Surrogate-model predictions

[ML-predicted DFT-HSE06] monoclinic HfO2 [P21/c], interstitial Cu next to interstitial N: association energy (neutral defects, isolated defects minus complex) = 3.28 eV
[estimated DFT-HSE06] HfO4Si [I4_1/amd], Cd_Si-Na_Si pair (remark: shallow levels aren't counted): transition level (-3/-4) above E_v = 3.23 eV
[surrogate DFT-HSE06] wurtzite GaN [P63mc], interstitial Co next to interstitial Ga (remark: shallow levels aren't counted): transition level (+4/+2) above E_v = 1.4 eV
[surrogate DFT-HSE06] Ge, Be_Ge-Pd_Ge pair: association energy (Be_Ge⁻² + Pd_Ge⁰ → (Be_Ge–Pd_Ge)⁻², isolated defects minus complex) = 0.25 eV
[ML-DFT-HSE06] rutile O2Ti, interstitial carbon complexed with interstitial vanadium: association energy (neutral defects, isolated defects minus complex) = 1.11 eV
[surrogate DFT-HSE06] low quartz (O2Si), Nb_Si-Se_O pair: association energy (neutral defects, isolated defects minus complex) = 0.72 eV
[surrogate DFT-HSE06] c-In2O3, Al_In-Te_O pair (remark: shallow levels aren't counted): transition level (+4/+2) below E_c = 1.68 eV
[ML-estimated DFT-HSE06] GaInO4Zn [P2/m], Ba_Zn-Mn_Zn pair, chemically ordered alloy: association energy (neutral defects, isolated defects minus complex) = 0.07 eV
[estimated DFT-HSE06] monoclinic ZrO2 [P21/c], W on Zr's site next to interstitial H: association energy (W_Zr⁻¹ + H_i⁻¹ → (W_Zr–H_i)⁻², isolated defects minus complex) = 0.04 eV
[ML-predicted DFT-HSE06] zinc-blende BN, C_B-F_N pair (remark: shallow levels aren't counted): acceptor level (0/-1) above E_v = 4.54 eV
[ML-estimated DFT-HSE06] β-Ga2O3 [C2/m], B on Ga's site next to In on Ga's site: association energy (B_Ga⁰ + In_Ga⁰ → (B_Ga–In_Ga)⁰, isolated defects minus complex) = 0.16 eV
[ML-estimated DFT-HSE06] 4H-CSi, Be_Si-S_Si pair: association energy (E_F at the CBM, isolated defects minus complex) = 0.54 eV
[estimated DFT-HSE06] Si2N2O [Cmc21], Cl on N's site next to interstitial Cr (remark: shallow levels aren't counted): transition level (+4/+3) above E_v = 0.2 eV
[ML-estimated DFT-HSE06] Si, Au_Si-Cl_i pair (remark: shallow levels aren't counted): donor level (+1/0) above E_v = 0.28 eV
[surrogate DFT-HSE06] alpha-Al2O3 [R-3c], Be_Al-Fe_Al pair: association energy (neutral defects, isolated defects minus complex) = 0.75 eV
[ML-predicted DFT-HSE06] MgO, Al_Mg-Te_O pair: association energy (Al_Mg⁺¹ + Te_O⁰ + 2 e⁻ → (Al_Mg–Te_O)⁻¹, isolated defects minus complex) = 0.57 eV
[ML-estimated DFT-HSE06] β-N4Si3, La_Si-Mg_Si pair (remark: shallow levels aren't counted): double acceptor level (-1/-2) above E_v = 1.78 eV
[ML-estimated DFT-HSE06] InP, As_P-Ti_In pair (remark: shallow levels aren't counted): donor level (+1/0) above E_v = 0.98 eV
[estimated DFT-HSE06] SeZn, Cl_Se-Cr_i pair (remark: shallow levels aren't counted): donor level (+1/0) above E_v = 2.35 eV
[surrogate DFT-HSE06] cubic AsB [F-43m], K_B-V_B pair: association energy (E_F at midgap, isolated defects minus complex) = 2.19 eV
[ML-DFT-HSE06] quartz-type GeO2, Al_Ge-Sn_Ge pair: association energy (E_F at midgap, isolated defects minus complex) = -0.05 eV
[ML-estimated DFT-HSE06] zinc-blende ZnS [F-43m], Ag on Zn's site next to N on S's site: association energy (Ag_Zn⁰ + N_S⁰ → (Ag_Zn–N_S)⁰, isolated defects minus complex) = 0.8 eV
[ML-estimated DFT-HSE06] 2H-MoS2 [P6_3/mmc], Se_S-O_i pair: association energy (Se_S⁰ + O_i⁰ → (Se_S–O_i)⁰, isolated defects minus complex) = -0.07 eV
[ML-estimated DFT-r2SCAN] CdTe [F-43m], Hf migration by the vacancy mechanism, zinc-blende, on Cd's site, paired with a vacancy of Cd, charge -2: migration barrier = 1.32 eV
[ML-DFT-HSE06] HfO4Zr [Pc], Cu_Zr-W_Hf pair, chemically ordered alloy: association energy (Cu_Zr⁻³ + W_Hf⁻³ → (Cu_Zr–W_Hf)⁻⁶, isolated defects minus complex) = -0.76 eV
[surrogate DFT-HSE06] OZn, Cd_Zn-Cd_Zn pair: association energy (Cd_Zn⁰ + Cd_Zn⁰ → (Cd_Zn–Cd_Zn)⁰, isolated defects minus complex) = 0.04 eV
[ML-DFT-HSE06] zinc-blende GaAs [F-43m], S on As's site next to interstitial C (remark: shallow levels aren't counted): donor level (+1/0) above E_v = 0.65 eV
[ML-DFT-HSE06] cubic Y2O3 [Ia-3], Sc on Y's site next to Sn on Y's site (remark: shallow levels aren't counted): triple acceptor level (-2/-3) above E_v = 5.44 eV
[ML-DFT-r2SCAN] hexagonal La2O3, diffusion of the P_O-V_O complex, -1 charge state: migration barrier = 2.61 eV